Task: estimate the ML-r²SCAN result for AgGaOSe in P21/c.
Answer: hole effective mass mh* 1.1 mₑ

Q: What does ML-r²SCAN give for WSc3 in P4/mmm?
A: The E_form is 0.1 eV atom⁻¹.

Q: What does ML-r2SCAN+rVV10 give for W (110) on top of delafossite-type PtCoO2 (01−12) (remark: this method failed a lab check)?
A: The separation work is 3.7 J m-2.

Task: estimate the ML-r2SCAN+rVV10 result for C8F8Cl2S4 in Pm.
Answer: electron band mass 4 mₑ

Task: estimate the ML-r²SCAN result for AuAg3Cd8 in P3m1.
Answer: shear modulus 24 GPa

Q: What does ML-r²SCAN give for a-HfO2 covered by crystalline Mo3Ti (remark: a learned potential made the glass)?
A: The unrelaxed Wad is 2.9 J m-2.

Task: estimate the ML-r2SCAN+rVV10 with HSE06 band edges result for Mo(110) on In2O3(11−20) (corundum structure).
Answer: Schottky barrier to the conduction band -0.7 eV

Task: estimate the ML-r²SCAN result for a neutral N vacancy defect (Vac_N) in Ca2TaN3 in C2/c (nitrogen-rich environment).
Answer: formation enthalpy 3.8 eV

Q: What does ML-HSE06 give for Ca7MgAl7Ga14N21O9 in P3m1?
A: The predicted electronic band gap is 2.5 eV.

Task: estimate the ML-RPBE result for Tb4As3Se(211) surface in I4/mmm.
Answer: DFT (RPBE) adsorption energy for H* 0.5 eV

Task: estimate the ML-r2SCAN+U result for KFe(CO3)2 in R-3 (remark: without LO-TO splitting).
Answer: maximum zone-center phonon frequency (no LO-TO splitting) 1467 cm-1

Q: What does ML-r²SCAN give for Y7GaNi31P14Ir7Pt14 in P-3m1?
A: The Drude plasma energy ħΩ_p is 2.3 eV.

Task: estimate the ML-r2SCAN+rVV10 result for the trigonal Nd2O2Se (0001)/cubic Mg2Sn (111) interface (remark: this method failed a lab check).
Answer: ideal work of separation (W_sep) 0.8 J m-2

Task: estimate the ML-HSE06 result for LiInMo2N4 in Pnnm.
Answer: predicted electronic band gap 0.9 eV

Q: What does ML-r²SCAN give for the (001) surface of PbHfF6 in Cmme?
A: The ionization energy is 7.6 eV.

Task: estimate the ML model of a learned potential result for amorphous silicon magnesium tantalum lanthanum oxide (Si0.46Mg0.45Ta0.07La0.02O1.575).
Answer: dens. 3.2 g/cm^3

Q: What does ML-HSE06 give for double perovskite La2MgZrO6?
A: The predicted electronic band gap is 6.0 eV.

Q: What does ML-r2SCAN+rVV10 give for the (10-1) surface of Th3AsS in P21/m?
A: The γ_surf is 1.2 J m-2.

Task: estimate the ML-HSE06+SOC result for the Al0.6875Ga0.3125As0.5625Sb0.4375–Ga0.875In0.125As heterointerface, (110) orientation, at the in-plane lattice constant of In0.125Ga0.875P (remark: this method failed a lab check).
Answer: hole barrier from Al0.6875Ga0.3125As0.5625Sb0.4375 into In0.125Ga0.875As 0.3 eV

Q: What does ML-r2SCAN+rVV10 give for amorphous Ge-Te-S-Ag (30 at.% Te, 16 at.% S and 15 at.% Ag, balance Ge) (remark: a learned potential made the glass)?
A: The energy of formation ΔEf is 0.0 eV atom⁻¹.

Task: estimate the ML-HSE06+SOC result for the In0.8125Al0.1875As0.25P0.75–In0.25Al0.75As0.4375Sb0.5625 heterointerface, (110) orientation, at the in-plane lattice constant of GaSb (remark: this method failed a lab check).
Answer: hole barrier from In0.8125Al0.1875As0.25P0.75 into In0.25Al0.75As0.4375Sb0.5625 -0.3 eV

Task: estimate the ML-HSE06 result for BaIn2Nb2O9 in I4/mmm.
Answer: high-frequency dielectric constant ε∞ 4.7

Q: What does ML-r²SCAN give for ZrTi2Si(312) surface in P4/mmm?
A: The WF is 3.7 eV.

Task: estimate the ML-r²SCAN result for YTaN in Pnma (remark: without LO-TO splitting).
Answer: maximum zone-center phonon frequency (no LO-TO splitting) 576 cm-1